Estimates, from a fitted model

Columns: ML-estimated heat of formation [eV/atom]; ML-estimated total thermal conductivity [W/(m K)]; ML-estimated shear modulus [GPa]; ML-estimated atomic volume Ω [Å³]; ML-estimated linear thermal expansion coefficient [10⁻⁶/K]
Zn₄Cd₉Sb₂N₁₂ | 0.12 3.4 48 14.4 9.7
PrSeCl | -2.41 1.4 32 25 15.6
Cs9TbTe6 | -1.29 0.53 5.6 50 31.2
K₃Au₇ | -0.28 52 16 25 26.3
tripotassium phosphate | -2.52 1.6 17 16.4 27.1
FeSeO4 | -1.18 3.6 32 13.1 12.4
niobium monofluoride | -1.60 25 47 14.6 9.2
In₀.₂₄Ga₀.₇₆N | -0.55 34 90 12.3 4.4
Co₂FeZn | -0.13 46 66 11.9 12.6
K₁₁S₃ | -0.77 41 2.7 52 46.7
Ca₀.₂₈Y₀.₇₂ZnO₃ | -2.61 3.2 57 12.5 9.8
K₂PbBr₆ [P2₁/c] | -1.28 0.47 5.7 34 36.1
CdS₅SnW | -0.59 1.4 18 22 12.7
K4Ta6O17 | -2.95 3.1 71 14.1 6.8
Ga4C3 | 0.16 10 90 12.7 9.9
HfAl₁.₅₁Zn₁.₄₉ | -0.44 42 75 16.6 12.6
Ca₃Ga₂O₆ | -2.84 4.4 52 12.8 11.7
K₃LaBr₅Cl | -2.20 0.73 7.5 36 31.7
Nd₈Zr₄Au₂O₂₃ | -3.34 1.9 67 13.9 8.0
Ni₀.₂₇Cu₀.₇₃Co₂S₄ [Fd3̄m] | -0.51 4.7 44 15.1 10.4
Er₀.₀₉₆Ho₀.₈₆₄Te | -1.63 7.9 27 29 13.6
SrLi₂C [R3̄m] | 0.07 5.1 20 18.3 18.2
Eu2C(NS)2 [C2/m] | -1.40 4.0 26 18.9 11.0
Mg6P7 | -0.65 3.0 37 19.7 10.9
Pd₅Ni | -0.02 74 55 14.2 13.1
iridium(III) iodide | -0.22 2.0 13 32 22.0
La₃CBr₅ | -1.93 1.0 14 31 18.2
V₂O | -1.47 24 100 10.8 9.2
PrLaS₃ | -2.41 1.4 34 25 12.7
Co2Se3 | -0.37 2.6 45 16.5 13.4
In₅O₁₂Y₃ | -2.70 7.3 67 13.4 8.6
Tl₃CuSe₂ | -0.32 0.47 11 27 21.4